According to ML-DFT-r2SCAN, FeAuSe2 in #108 has a m_e* of 2.76 m₀.
According to ML-DFT-r2SCAN, Cs6Ba2As5Au7 in #6 (T/K = 300) has a κ_L (isotopically pure) of 0.41 W/(m K).